Estimated by a model fitted to DFT

Crystal	Space group	System	Theory	Remark	Trap level E_t − E_v (3−/1−) [eV]
monoclinic hafnium(IV) oxide	P21/c	lanthanum–oxygen complex (La_Hf–O_i)	ML-estimated HSE06	shallow levels aren't counted	2.69